C15H16ClNO4 (P21) by ML-r²SCAN+rVV10 -> predicted band-gap energy 3.45 eV
SmMoO3 (Pnma) by ML-r²SCAN+U (remark: 4f levels left out) -> predicted band-gap energy 3.10 eV